Rough figures, taken from calculations and perturbed at random

{"formula": "α-quartz SiO2", "sg": "P3221", "case": "first-neighbour pair formed by C substituting for Si and the Cu_i defect", "xc": "approximate HSE06", "remark": "C_Si–Cu_i can rearrange into a lower defect", "neutral-state association energy [eV]": 1.12}
{"formula": "4H-SiC", "sg": "P63mc", "case": "F substituting for C with Be at a site normally held by Si as its nearest neighbour", "xc": "approximate HSE06", "ε(+1/-1) measured down from the conduction band edge [eV]": 1.08}
{"formula": "polar orthorhombic HfO2", "case": "mobile interstitial Ru carrying total charge +2", "xc": "approximate r2SCAN", "migration barrier (along [0 0 1]) [eV]": 3.95}
{"formula": "θ-Al2O3", "case": "Mg_Al-Mg_Al pair", "xc": "approximate HSE06", "ε(-1/-2) above the valence band maximum [eV]": 0.45}